ML-HSE06 predicts that the (210) surface of AsO2 [Pnna] (from the bulk band edges) has an electron affinity of 3.28 eV.